According to ML-r2SCAN+rVV10, Nb(110) in contact with MgB2(10−11) (aluminium diboride structure) (remark: this method failed a lab check) has an interface separation energy of 3.6 J/m^2.

At the ML-r2SCAN+rVV10 level, Ta(110) in contact with BaWO4(001) (scheelite structure) (remark: this method failed a lab check) shows an interface separation energy of 1.6 J/m^2.

According to ML-r2SCAN+rVV10, Pd(111) in contact with Nb2O5(111) (B-type pentoxide structure) (remark: this method failed a lab check) has an interface separation energy of 1.1 J/m^2.

According to ML-r2SCAN+rVV10, Ca(111) in contact with NbO(110) (niobium monoxide structure) (remark: this method failed a lab check) has an interface separation energy of 2.3 J/m^2.

According to ML-r2SCAN+rVV10, Ir(111) in contact with TaC(110) (rock salt structure) (remark: this method failed a lab check) has an interface separation energy of 5.1 J/m^2.

According to ML-r2SCAN+rVV10, Ir(111) in contact with TiSi-terminated Ti5Si3(10−11) (Mn5Si3 structure) (remark: this method failed a lab check) has an interface separation energy of 5.0 J/m^2.

At the ML-r2SCAN+rVV10 level, Bi(0001) in contact with ZnTiO3(10−14) (ilmenite structure) (remark: this method failed a lab check) shows an interface separation energy of 0.4 J/m^2.

According to ML-r2SCAN+rVV10, Co(0001) on B-ended ZrB2(0001) (aluminium diboride structure) (remark: this method failed a lab check) has an interface separation energy of 5.1 J/m^2.

According to ML-r2SCAN+rVV10, Al(111) in contact with ZnO(10−10) (wurtzite structure) (remark: this method failed a lab check) has an interface separation energy of 1.6 J/m^2.

According to ML-r2SCAN+rVV10, Os(0001) in contact with VC(110) (rock salt structure) (remark: this method failed a lab check) has an interface separation energy of 5.5 J/m^2.

At the ML-r2SCAN+rVV10 level, Sn(100) in contact with Ti-terminated Ti3SiC2(0001) (312 MAX structure) (remark: this method failed a lab check) shows an interface separation energy of 3.4 J/m^2.

At the ML-r2SCAN+rVV10 level, Zr(0001) in contact with B-terminated Mo2B(001) (CuAl2 structure) (remark: this method failed a lab check) shows an interface separation energy of 4.7 J/m^2.

According to ML-r2SCAN+rVV10, Pb(111) on ZnAl2O4(001) (spinel structure) (remark: this method failed a lab check) has an interface separation energy of 0.4 J/m^2.

At the ML-r2SCAN+rVV10 level, Os(0001) in contact with Ga2O3(0001) (corundum structure) (remark: this method failed a lab check) shows an interface separation energy of 1.4 J/m^2.

At the ML-r2SCAN+rVV10 level, Nb(110) on NbB(010) (CrB structure) (remark: this method failed a lab check) shows an interface separation energy of 4.6 J/m^2.

According to ML-r2SCAN+rVV10, CuPd(110) in contact with Al-terminated LiAlO2(101) (γ-LiAlO2 structure) (remark: this method failed a lab check) has an interface separation energy of 1.4 J/m^2.

At the ML-r2SCAN+rVV10 level, Pt(001) on TiO2(110) (brookite structure) (remark: this method failed a lab check) shows an interface separation energy of 1.0 J/m^2.

At the ML-r2SCAN+rVV10 level, Pd(001) in contact with Mo-terminated Mo3Si(001) (A15 structure) (remark: this method failed a lab check) shows an interface separation energy of 4.5 J/m^2.

At the ML-r2SCAN+rVV10 level, Sb(0001) in contact with W-terminated WC(0001) (tungsten carbide structure) (remark: this method failed a lab check) shows an interface separation energy of 1.7 J/m^2.

At the ML-r2SCAN+rVV10 level, Ni(111) in contact with TiO2-terminated BaTiO3(001) (cubic perovskite structure) (remark: this method failed a lab check) shows an interface separation energy of 1.8 J/m^2.

At the ML-r2SCAN+rVV10 level, Re(0001) in contact with Si3N4(10−10) (β-silicon nitride structure) (remark: this method failed a lab check) shows an interface separation energy of 2.7 J/m^2.

According to ML-r2SCAN+rVV10, Mo(110) in contact with B-terminated TiB2(0001) (aluminium diboride structure) (remark: this method failed a lab check) has an interface separation energy of 6.2 J/m^2.

According to ML-r2SCAN+rVV10, Ba(110) on YAlO3(010) (orthorhombic perovskite structure) (remark: this method failed a lab check) has an interface separation energy of 2.2 J/m^2.

At the ML-r2SCAN+rVV10 level, W(110) in contact with Ga2O3(01−12) (corundum structure) (remark: this method failed a lab check) shows an interface separation energy of 2.5 J/m^2.

According to ML-r2SCAN+rVV10, Re(0001) in contact with WSi2(001) (molybdenum disilicide structure) (remark: this method failed a lab check) has an interface separation energy of 4.7 J/m^2.

At the ML-r2SCAN+rVV10 level, Cr(110) in contact with BeO(10−10) (wurtzite structure) (remark: this method failed a lab check) shows an interface separation energy of 1.1 J/m^2.

According to ML-r2SCAN+rVV10, Bi(0001) in contact with Sr2TiO4(001) (K2NiF4 structure) (remark: this method failed a lab check) has an interface separation energy of 0.4 J/m^2.

At the ML-r2SCAN+rVV10 level, Mo(110) in contact with BeO(11−20) (wurtzite structure) (remark: this method failed a lab check) shows an interface separation energy of 1.1 J/m^2.

According to ML-r2SCAN+rVV10, Ba(110) in contact with YAlO3(001) (orthorhombic perovskite structure) (remark: this method failed a lab check) has an interface separation energy of 1.1 J/m^2.

According to ML-r2SCAN+rVV10, Ga(010) on PbWO4(101) (scheelite structure) (remark: this method failed a lab check) has an interface separation energy of 0.5 J/m^2.

According to ML-r2SCAN+rVV10, Ca(001) in contact with HfN(110) (rock salt structure) (remark: this method failed a lab check) has an interface separation energy of 2.5 J/m^2.

At the ML-r2SCAN+rVV10 level, Cu3Au(111) in contact with MgSiN2(100) (β-NaFeO2 structure) (remark: this method failed a lab check) shows an interface separation energy of 1.8 J/m^2.